Estimated by a model fitted to DFT

ML-HSE06 run on alpha-Al2O3 (R-3c), Fe substituting for Al in the first coordination shell of substitutional I on the O site (remark: shallow levels aren't counted) finished: 0/-1 level below the conduction band minimum = 1.42 eV
estimated HSE06 run on HfO2 (Pca21), La on Hf's site next to Se on O's site (remark: shallow levels aren't counted) finished: transition level below conduction band (+3/+1) = 4.82 eV